Rough figures, taken from calculations and perturbed at random.

Method: approximate DFT-HSE06; property: pairing energy (energy released on pairing) for neutral pair from neutral constituents; structure: Sr_Hf–Sc_Hf in monoclinic HfO2 (remark: the host may rearrange around Sc_Hf–Sr_Hf(0); the host may rearrange around Sr_Hf(0)); value: about 1.2 eV.
For the pairing energy (energy released on pairing) for neutral pair from neutral constituents for V_As–C_As in cubic BAs (remark: C_As–v_As(0) can rearrange into a lower defect; v_As(0) can rearrange into a lower defect), the approximate DFT-HSE06 value is 2.02 eV.
For reference, the approximate DFT-HSE06 pairing energy (energy released on pairing) for neutral pair from neutral constituents for Cd on Ga's site next to In on Ga's site in wurtzite GaN (P63mc) is 0.22 eV.
For Si_Ga–Mg_Ga in GaN, approximate DFT-HSE06 gives the pairing energy (energy released on pairing) for neutral pair from neutral constituents as 3.9 eV.
Turning to Ta_Sn–N_O in tetragonal rutile SnO2, the approximate DFT-HSE06 pairing energy (energy released on pairing) for neutral pair from neutral constituents amounts to 1.44 eV.
For Ga_Zr–Al_Zr in monoclinic ZrO2 (P2_1/c), approximate DFT-HSE06 gives the pairing energy (energy released on pairing) for neutral pair from neutral constituents as about 1.54 eV.
The approximate DFT-HSE06 number for the pairing energy (energy released on pairing) for neutral pair from neutral constituents of S_P–S_P in InP is 0.37 eV.
This section concerns Ga_Zn–F_O in ZnO, whose pairing energy (energy released on pairing) for neutral pair from neutral constituents in approximate DFT-HSE06 is about -0.65 eV.
Note on Sb on Si's site next to Sn on Ge's site in zinc-blende SiGe (F-43m, an ordered alloy) (remark: Sn_Ge(0) can rearrange into a lower defect): pairing energy (energy released on pairing) for neutral pair from neutral constituents with approximate DFT-HSE06 is 0.07 eV.
The approximate DFT-HSE06 data give the pairing energy (energy released on pairing) for neutral pair from neutral constituents for Ta_Hf–Mg_Hf in monoclinic ordered Hf0.5Zr0.5O2 (Pc, ordered alloy) (remark: the host may rearrange around Mg_Hf(0)) as 4.23 eV.
Applied to F_i–Sn_Ga in monoclinic InGaZnO4 (P2/m, ordered alloy) (remark: F_i can rearrange into a lower defect), approximate DFT-HSE06 gives the pairing energy (energy released on pairing) for neutral pair from neutral constituents as 2.96 eV.
Based on approximate DFT-HSE06, the pairing energy (energy released on pairing) for neutral pair from neutral constituents for Mn on Ga's site next to interstitial Ga in wurtzite GaN (P63mc) (remark: Mn_Ga–Ga_i(+1) has rearranged away from the named sites) is estimated at about 3.4 eV.
